# Machine-learning estimates for possibly hypothetical materials (not first-principles results)

ML-r²SCAN+U+rVV10 run on Cs14NpCuW7Cl47 (space group Fdd2) finished: predicted band gap = 0.6 eV
ML-r²SCAN run on Ca3O2Br2 (space group P2_1/c) finished: hole mass = 8 m_e
ML-r²SCAN run on cadmium zinc sulfide (CdZn3S4) (space group I-42m) finished: bulk modulus = 73 GPa
ML-r²SCAN+rVV10 with HSE06 band edges run on cubic PbS (100) on a cubic CaF2 (110) substrate, lattice match 2 finished: valence offset (film less substrate) = 5.1 eV